README: all listed values are machine-learned estimates of what the stated method would give and should not be cited as calculations or measurements. Some random noise has been added.

Using surrogate HSE06, we find that the Eb for neutral pair from neutral constituents (energy released on pairing) for S on Ge's site next to interstitial Hf in zinc-blende SiGe (F-43m, an ordered alloy) is 1.8 eV.
Using surrogate HSE06, we find that the trap binding energy (last interstitial only, all species neutral, positive if trapped) for diamond cubic Si containing a single Fe interstitial attached to the vacancy-dopant cluster Sb2V is about 2.8 eV.
For the interstitial trapping energy (energy before capture minus energy after, neutral charge states throughout) for the vacancy-dopant cluster Zn4V in Si-I after capturing an interstitial Zr atom, the surrogate HSE06 value is 2.3 eV.
Applied to F on Ge's site next to Sr on Ge's site in zinc-blende SiGe (F-43m, an ordered alloy), surrogate HSE06 gives the binding energy Eb (> 0 is attractive) for neutral pair from neutral constituents as 3.72 eV.
The binding energy E<sub>b</sub> (energy released on pairing) for neutral pair from neutral constituents obtained with surrogate HSE06 for the Bi-Br pair (Bi<sub>Si</sub>–Br<sub>Si</sub>) in silicon-I is 1.4 eV.
Next is barium at a substitutional site next to tantalum at a substitutional site (Ba$_{\mathrm{Si}}$–Ta$_{\mathrm{Si}}$) in Si, where surrogate HSE06 puts the association energy (neutral defects, > 0 is attractive) at 3.32 eV.
Surrogate HSE06 predicts the binding energy (neutral pair from neutral constituents, energy cost of separating the pair) for substitutional palladium adjacent to substitutional cobalt in germanium to be 0.19 eV.
System: the Sn_Si–Sr_Ge pair in zincblende SiGe (ordered mixed crystal); functional: surrogate HSE06; binding energy (positive if they attract) (between neutral defects): about 0.51 eV.
Our surrogate HSE06 estimate of the interstitial-to-cluster binding energy for a single B interstitial trapped by the In3V cluster in diamond-cubic Ge (Fd-3m) (remark: all defects neutral) is 3.6 eV.
